Formula  Space group  Functional  Spin-orbit-induced spin splitting in the valence band [meV]
MoBa₂O₃F₄  Cc  ML-r2SCAN+SOC  0.4